Estimated by a model fitted to DFT

surrogate r²SCAN+rVV10 run on orthorhombic Rh2O3(100) on a tetragonal BaTiO3(110) substrate finished: work of separation W_sep = 1.5 J/m2
surrogate r²SCAN+rVV10 run on Fd-3m Ti2C(100) on Fm-3m VH2(110) finished: work of separation W_sep = 3.8 J/m2